Rough figures, taken from calculations and perturbed at random.

The minimum computed energy of the pair at 3.23 Å relative to the pair at its shortest separation (total charge 0) obtained with approximate r²SCAN for O<sub>N</sub>-B<sub>Si</sub> in sinoite (Si<sub>2</sub>N<sub>2</sub>O) is about 1.32 eV.
Here the minimum computed energy of the pair at 4.24 Å relative to the pair at its shortest separation (total charge -1) for Ta<sub>Hf</sub>-C<sub>O</sub> in monoclinic HfO<sub>2</sub> is given by approximate r²SCAN as about 0.91 eV.
The table lists the approximate r²SCAN minimum computed energy of the pair at 4.94 Å relative to the pair at its shortest separation (total charge -2) for K<sub>Sn</sub>-K<sub>Sn</sub> in tetragonal SnO as about -0.10 eV.
Based on approximate r²SCAN, the minimum computed energy of the pair at 3.99 Å relative to the pair at its shortest separation (total charge +4) for a vacancy of O next to a vacancy of O in monoclinic HfO2 (P21/c) is estimated at about -0.54 eV.
The value we adopt for the approximate r²SCAN minimum computed energy of the pair at 5.36 Å relative to the pair at its shortest separation (total charge +3) of v<sub>O</sub>-F<sub>O</sub> in rhombohedral LaAlO<sub>3</sub> (R-3c) is about 0.0 eV.
System: Y<sub>Zr</sub>-F<sub>O</sub> in ZrSiO<sub>4</sub> (I4<sub>1</sub>/amd); functional: approximate r²SCAN; minimum computed energy of the pair at 4.25 Å relative to the pair at its shortest separation (total charge 0): 0.27 eV.
Method: approximate r²SCAN; property: minimum computed energy of the pair at 4.91 Å relative to the pair at its shortest separation (total charge +2); structure: Te<sub>As</sub>-Si<sub>In</sub> in CuAu-I ordered InGaAs<sub>2</sub> (P-4m2, ordered alloy phase); value: about -0.5 eV.
With exchange and correlation described by approximate r²SCAN, the minimum computed energy of the pair at 4.44 Å relative to the pair at its shortest separation (total charge -1) for v<sub>S</sub>-N<sub>S</sub> in 2H-MoS<sub>2</sub> (P6<sub>3</sub>/mmc) is 0.7 eV.
Checked the approximate r²SCAN minimum computed energy of the pair at 4.33 Å relative to the pair at its shortest separation (total charge -2) for N<sub>O</sub>-Ga<sub>Ge</sub> in argutite (GeO<sub>2</sub>) and got about -0.47 eV.
Applied to P<sub>C</sub>-P<sub>C</sub> in diamond (C), approximate r²SCAN gives the minimum computed energy of the pair at 3.56 Å relative to the pair at its shortest separation (total charge +2) as about -2.0 eV.
Next is v<sub>S</sub>-O<sub>S</sub> in 2H-WS<sub>2</sub>, where approximate r²SCAN puts the minimum computed energy of the pair at 4.74 Å relative to the pair at its shortest separation (total charge 0) at about -0.11 eV.
Approximate r²SCAN puts the minimum computed energy of the pair at 4.54 Å relative to the pair at its shortest separation (total charge -1) for Sn<sub>Hf</sub>-In<sub>Hf</sub> in baddeleyite-type HfO<sub>2</sub> at about -0.1 eV.
